A fitted model's guesses for real and hypothetical materials (not calculations)

[an ML model of the study of a defect (r2SCAN, against HSE06's band edges)] magnesium heptaboride (MgB7) in No. 74, Fe(Mg) defect (remark: further charges may be stable): defect formation energy at mid-gap under the most favorable growth conditions = 1.1 eV
[ML-r2SCAN+rVV10 with HSE06 band edges] Ga2Si3Ge2Te7 in No. 14, V(Si) defect, under the most favorable growth conditions for the defect (remark: further charges may be stable): defect formation energy at mid-gap = 0.8 eV
[ML-r2SCAN+rVV10 with HSE06 band edges] GaAgHg2Bi4Se10 in No. 5, V(Ag) defect, under the most favorable growth conditions for the defect (remark: further charges may be stable): defect formation energy at mid-gap = 0.2 eV
[ML-r2SCAN with HSE06 band edges] Li6BeO4 in C2/c, O vacancy, in the growth that favours it most (remark: further charges may be stable): defect formation energy at mid-gap = 1.0 eV
[an ML model of the study of a defect (r2SCAN, against HSE06's band edges)] Zn2Co3AlO8 in No. 166, H(i) defect (remark: further charges may be stable): defect formation energy at mid-gap under the most favorable growth conditions = 1.6 eV
[ML-r2SCAN with HSE06 band edges] PbIn2S4 in Pnma, In on Pb's site, in the growth that favours it most (remark: further charges may be stable): defect formation energy at mid-gap = 0.6 eV
[ML-r2SCAN+rVV10 with HSE06 band edges] bismuth thiophosphate (BiPS4) in No. 73, H(i) defect, under the most favorable growth conditions for the defect (remark: further charges may be stable): defect formation energy at mid-gap = 0.5 eV
[an ML model of the study of a defect (r2SCAN, against HSE06's band edges, with one trapped carrier's self-interaction removed)] barium pyrovanadate (Ba2V2O7) in No. 2, Ru(V) defect (remark: further charges may be stable): defect formation energy at mid-gap under the most favorable growth conditions = 1.6 eV
[ML-r2SCAN with HSE06 band edges] Mg2V2O7 in P-1, interstitial O, in the growth that favours it most (remark: further charges may be stable): defect formation energy at mid-gap = 2.5 eV
[an ML model of the study of a defect (r2SCAN+rVV10, against HSE06's band edges)] Bi2Ge2S5 in No. 164, Fe(Bi) defect (remark: further charges may be stable): defect formation energy at mid-gap under the most favorable growth conditions = 0.4 eV
[ML-r2SCAN+rVV10 with HSE06 band edges] Cd3SeS2 in No. 43, Li(Cd) defect, under the most favorable growth conditions for the defect (remark: further charges may be stable): defect formation energy at mid-gap = 0.5 eV
[ML-r2SCAN+rVV10 with HSE06 band edges] MgInAsS in R3m, In on Mg's site, in the growth that favours it most (remark: further charges may be stable): defect formation energy at mid-gap = -0.1 eV
[ML-r2SCAN+rVV10 with HSE06 band edges] Y4SeS5 in No. 12, V(Se) defect, under the most favorable growth conditions for the defect (remark: further charges may be stable): defect formation energy at mid-gap = 0.7 eV
[ML-r2SCAN with HSE06 band edges] Pb2ZrTiO6 in R3m, Er on Zr's site, in the growth that favours it most (remark: further charges may be stable): defect formation energy at mid-gap = -0.1 eV
[ML-r2SCAN with HSE06 band edges] Ba2ZnN2 in No. 139, O(N) defect, under the most favorable growth conditions for the defect (remark: further charges may be stable): defect formation energy at mid-gap = 0.3 eV
[an ML model of the study of a defect (r2SCAN+rVV10, against HSE06's band edges, with one trapped carrier's self-interaction removed)] KSrTaSe4 in P21/m, W on Ta's site (remark: further charges may be stable): defect formation energy at mid-gap under the most favorable growth conditions = 0.5 eV
[an ML model of the study of a defect (r2SCAN, against HSE06's band edges)] Be2GeO4 in No. 7, H(i) defect (remark: further charges may be stable): defect formation energy at mid-gap under the most favorable growth conditions = 1.1 eV
[ML-r2SCAN+rVV10 with HSE06 band edges] Ge2TeSe in No. 6, N(Se) defect, under the most favorable growth conditions for the defect (remark: further charges may be stable): defect formation energy at mid-gap = 1.8 eV
[ML-r2SCAN with HSE06 band edges] MgMoO4·H2O in No. 2, Al(Mg) defect, under the most favorable growth conditions for the defect (remark: further charges may be stable): defect formation energy at mid-gap = 0.1 eV
[ML-r2SCAN+rVV10 with HSE06 band edges] Ba2MgBi2 in No. 36, Li(Ba) defect, under the most favorable growth conditions for the defect (remark: further charges may be stable): defect formation energy at mid-gap = 0.9 eV
[an ML model of the study of a defect (r2SCAN, against HSE06's band edges)] Bi2(SeO3)2(SeO4) in No. 15, F(O) defect (remark: further charges may be stable): defect formation energy at mid-gap under the most favorable growth conditions = 0.8 eV
[an ML model of the study of a defect (r2SCAN+rVV10, against HSE06's band edges, with one trapped carrier's self-interaction removed)] germanium disulfide (GeS2) in No. 14, B(Ge) defect (remark: further charges may be stable): defect formation energy at mid-gap under the most favorable growth conditions = 0.7 eV
[ML-r2SCAN with HSE06 band edges] Sr2ScGaO5 in No. 36, V(Sc) defect, under the most favorable growth conditions for the defect (remark: further charges may be stable): defect formation energy at mid-gap = 2.2 eV
[ML-r2SCAN with HSE06 band edges] calcium zirconium sulfide (CaZrS3) in No. 62, Y(Ca) defect, under the most favorable growth conditions for the defect (remark: further charges may be stable): defect formation energy at mid-gap = -0.8 eV
[an ML model of the study of a defect (r2SCAN, against HSE06's band edges)] Be2GeSiN4 in No. 7, B(Si) defect (remark: further charges may be stable): defect formation energy at mid-gap under the most favorable growth conditions = 0.9 eV
[an ML model of the study of a defect (r2SCAN, against HSE06's band edges)] Ga2SiO in No. 122, Na(i) defect (remark: further charges may be stable): defect formation energy at mid-gap under the most favorable growth conditions = 1.6 eV
[ML-r2SCAN with HSE06 band edges] Zr3MoN6 in Cmc21, Mo on Zr's site, in the growth that favours it most (remark: further charges may be stable): defect formation energy at mid-gap = 0.8 eV
[an ML model of the study of a defect (r2SCAN, against HSE06's band edges)] AgZnAsS3 in Cc, interstitial B (remark: further charges may be stable): defect formation energy at mid-gap under the most favorable growth conditions = 2.8 eV
[ML-r2SCAN with HSE06 band edges] calcium orthostannate (Ca2SnO4) in No. 55, Ni(Sn) defect, under the most favorable growth conditions for the defect (remark: further charges may be stable): defect formation energy at mid-gap = 1.0 eV
[ML-r2SCAN with HSE06 band edges] CdZnS2 in No. 115, Li(Zn) defect, under the most favorable growth conditions for the defect (remark: further charges may be stable): defect formation energy at mid-gap = 0.1 eV
[an ML model of the study of a defect (r2SCAN, against HSE06's band edges)] Mg3WO6 in No. 148, Cl(i) defect (remark: further charges may be stable): defect formation energy at mid-gap under the most favorable growth conditions = 4.8 eV
[ML-r2SCAN with HSE06 band edges] BaSi4O9 in P321, Fr on Ba's site, in the growth that favours it most (remark: further charges may be stable): defect formation energy at mid-gap = 0.4 eV